Estimated by a model fitted to DFT

At the ML-estimated HSE06 level, Br at a site normally held by O paired with substitutional Re on the Hf site at nearest-neighbour distance in monoclinic HfO2 shows a binding energy of the pair in charge state +2 of 0.06 eV.